A fitted model's guesses:

We ran ML-r2SCAN+rVV10 with HSE06 band edges on tantalum carbide (100)/bismuth oxyiodide monolayer (remark: this method failed a lab check) and found that its φ_Bn is -0.61 eV. When monolayer SnS2 on Ni(100) is calculated with ML-r2SCAN+rVV10 with HSE06 band edges (remark: this method failed a lab check), the φ_Bn is 0.65 eV. We ran ML-r2SCAN+rVV10 with HSE06 band edges on silver (100)/α-In2Se3 monolayer (tetrahedral indium down) (remark: this method failed a lab check) and found that its φ_Bn is 0.12 eV. When iridium ditelluride/indium monoselenide monolayer is calculated with ML-r2SCAN+rVV10 with HSE06 band edges (remark: this method failed a lab check), the φ_Bn is 0.84 eV.